Estimated by a model fitted to DFT

| formula | method | remark | W_sep [J m⁻²] |
|---|---|---|---|
| Ca(001)/ReB2(10−10) | ML-predicted r2SCAN+rVV10 | this method has passed no lab check, and failed one on pairs that react | 2.9 |
| β′-NbRu(101)/orthorhombic Sr3As4(010) | ML-predicted r2SCAN+rVV10 | this method failed a lab check: work of separation | 2.22 |
| Ce(111)/PbF2(111) | ML-predicted r2SCAN+rVV10 | this method failed a lab check: a work of adhesion's change between two substrates | 1.7 |
| hexagonal Y5Ge3(10-10)/hexagonal Cr2AlC(10-10) | ML-predicted r2SCAN+rVV10 | - | 2.13 |